Surrogate-model predictions.

compound	space group	system	method	remark	result
Ca2Mg3V3O12F	I41/amd, #141	-	ML-hybrid DFT (HSE06)	-	high-frequency dielectric constant ε_∞ 3.24
La4Zn3In	R-3m	-	ML-DFT (r2SCAN)	-	predicted electronic band gap 0.00 eV
CaGeO3 (calcium metagermanate)	P-1, #2	Li-on-Ca substitution (Li(Ca))	ML-DD-RSH-CAM	further charges may be stable	(+1/0) thermodynamic transition level above the valence band edge 2.28 eV
LiTlReCl6	P-31c, #163	-	ML-r²SCAN+rVV10	-	electron effective mass m* 8.4 m₀
(2 1 0)-oriented NiPd5Ga2 surface	Pm, #6	-	ML-RPBE	-	E_ad of H using RPBE -0.41 eV
Cu3Au(111) on TiO2(001) (brookite structure)	-	-	ML-r²SCAN+rVV10	this method failed a lab check	work of separation W_sep 0.90 J/m²
(0 0 1)-oriented In3Cu2C4Se3 surface	P2, #3	-	ML-RPBE	-	E_ad of O using RPBE 1.60 eV
crystalline Ti3Mg on amorphous HfSiO4	-	-	ML-DFT (r2SCAN)	a learned potential made the glass; this method failed a lab check	gate electrode EWF 3.83 eV
(1 0 -1)-oriented Ba2Ir2Sn surface	C2/c, #15	-	ML-DFT (r2SCAN)	-	γ_surf 0.67 J/m²
P3121 AlPO4(10-10) on I-43d Bi4Si3O12(110)	-	-	ML-r²SCAN+rVV10 with HSE06 band edges	-	valence-band edge of AlPO4 above that of Bi4Si3O12 -2.89 eV
CsInBi2Sb2	Pnma	(210) surface, from the bulk band edges	ML-r²SCAN+rVV10	-	ionization energy 3.99 eV
LaO2	Pbcn	-	ML-G0W0 with spin-orbit coupling	-	predicted electronic band gap 5.95 eV
Ni	Fm-3m	dilute Rh solute	ML-DFT (r2SCAN)	-	E_sol relative to the pure solute element 0.18 eV
MoSeS (molybdenum sulfoselenide)	P-3m1, #164	sulfur–selenium anti-site defect pair, charge: 0	ML-r²SCAN+rVV10	-	antisite pair formation energy (nearby sites) -0.09 eV
scheelite CaWO4(001)/tetragonal SnO(001)	-	-	ML-r²SCAN+rVV10 with HSE06 band edges	-	valence-band edge of CaWO4 above that of SnO -4.09 eV
LiCu2AsS4	I-42m, #121	-	ML-DFT (r2SCAN)	without LO-TO splitting	maximum zone-center phonon frequency (no LO-TO splitting) 388 1/cm
Pd2As/β-Ga2O3(001)	-	-	ML-DFT (r2SCAN)	-	interfacial energy per unit area (γ_int) 1.61 J/m²
cubic CoSi(111)/cubic SrTiO3(100) stack	-	-	ML-r²SCAN+rVV10 with HSE06 band edges	this method failed a lab check	n-type Schottky barrier height 0.41 eV
SrCu2Al3	P6/mmm	-	ML-DFT (r2SCAN)	-	predicted electronic band gap 0.00 eV
ZnSnSO6	P321, #150	-	ML-DFT (r2SCAN)	-	B_0 171 GPa
Tl(0001) on Zr-ended CaZrO3(010) (orthorhombic perovskite structure)	-	-	ML-r²SCAN+rVV10 with HSE06 band edges	-	n-type Schottky barrier height 1.99 eV
HfSi2 on GaN(10-10)	-	-	ML-r²SCAN with HSE06 band edges	this method failed a lab check	n-type Schottky barrier height 0.61 eV
fcc aluminium	-	dilute solid solution of iridium	ML-DFT (r2SCAN)	-	E_sol relative to the pure solute element -2.21 eV
Mo with H in solid solution (450 K)	-	-	ML-DFT (r2SCAN)	-	grain boundary segregation free energy -0.91 eV